None of the values below was calculated or measured; each is a machine-learned estimate of what the named method would yield. Some random noise has been added.

The ML-predicted HSE06 value of the neutral-pair binding energy for WS2 (P63/mmc) with one Br atom in place of a host S atom sitting right next to a single W interstitial is -0.2 eV.
The ML-predicted HSE06 number for the neutral-pair binding energy (positive when the pair is more stable than its separate neutral parts) of a complex of P at a site normally held by Al and the Bi-on-N substitution at nearest-neighbour separation in wurtzite AlN is 0.9 eV.
At the ML-predicted HSE06 level, the pair dissociation energy (energy needed to split the neutral pair into isolated neutral defects) for the nearest-neighbour configuration of Mg on the Zn sublattice and N at an interstitial site in zinc-blende ZnTe is about 1.0 eV.
The ML-predicted HSE06 prediction for the defect-pair binding energy of LaAlO3 (R-3c) containing one H atom in place of a host O atom and interstitial F as nearest neighbours (remark: all defects neutral) is 2.6 eV.
Turning to the Ru_i defect adjacent to the C interstitial in SnO2 (remark: all defects neutral), the ML-predicted HSE06 defect-pair binding energy amounts to 2.6 eV.
The ML-predicted HSE06 pair binding strength (energy by which the neutral pair lies below its separate neutral constituents) for a single W adatom with the F-on-S substitution as its nearest neighbour in monolayer WS2 is 2.3 eV.
For one vanadium atom in an interstitial position as a nearest neighbour of a single As atom replacing O in LaAlO3 (R-3c), the association energy (energy released on pairing, with all species neutral) at the ML-predicted HSE06 level of theory is 4.7 eV.
If you need the neutral-state binding energy for the nearest-neighbour configuration of one Sb atom in place of a host O atom and the Zn_i defect in SnO, ML-predicted HSE06 gives 1.2 eV.
